Estimates, from a fitted model

For each compound: ML-estimated hardness [GPa]; ML-estimated bulk modulus B [GPa]; ML-estimated thermal conductivity [W/(m K)]
ErMn₀.₄Fe₃.₆B = 8.9, 160, 6.8
Ir₂B = 10.3, 330, 27.2
CoGdMnGe = 5.8, 100, 9.7
Nb₀.₈Mo₀.₂ = 2.33, 190, 50
La2Dy2TaAlO10 = 8.3, 140, 1.33
TaFeRh = 9.7, 240, 11.7
TmGeIr₃ = 7.0, 220, 7.0
ZrHfMoC₃ = 21.1, 260, 15.1
Ti₂Al₀.₆₈Sn₀.₃₂C = 5.2, 150, 28.6
hexagonal W₂TiAlC₂ (P6₃/mmc, No. 194) = 6.2, 250, 14.9
Co₂Ge₂Yb = 6.3, 120, 25.2
hexagonal Ta₂SnC (P6₃/mmc, No. 194) = 4.34, 210, 30.6
Cr₁₇Ge₃₁ = 4.64, 110, 5.6
Sn₀.₉₉₆₆Se₀.₉O₀.₁ = 0.89, 34, 1.00
La₃Ga₅O₁₂ (lanthanum gallium garnet) = 10.2, 140, 4.62
Ta₀.₄₈Hf₀.₅₂C = 22.5, 290, 38.3
cubic Ti₀.₅Nb₀.₅C (Fm3̄m, No. 225) = 30.8, 270, 41.7
Sr₈Ga₃₅.₉Si₄Ge₆.₁ = 4.03, 59, 13.9
TbS₄O₃ = 2.72, 23, 2.49
Sb₂.₉₂Zn₀.₀₀₅Mg₀.₀₁₅Te₁.₀₁Se₁.₇₃S₀.₃₂ = 1.01, 39, 0.51
Cu3Ga = 3.57, 130, 126
tetragonal Be₁₂Zr (I4/mmm, No. 139) = 12.7, 120, 58
Yb₂Sn₂S₇ = 3.13, 57, 1.15
Li6As7Sb2Re3 = 4.54, 55, 2.69
Gd₃Ag₃Pt₇ = 3.59, 140, 28.9
cubic Ce₀.₈W₀.₂C (Fm3̄m, No. 225) = 10.6, 140, 5.4
LaHo₂TaO₇ = 8.6, 150, 1.06
Lu2MoC3 = 14.8, 190, 13.0
Si₅H₆ = 3.08, 14, 11.8
SrZn₃Ti₄O₁₂ = 9.5, 190, 2.62
FeRe₆B₃ = 17.2, 370, 16.2
Tl3PO3 = 1.47, 26, 0.90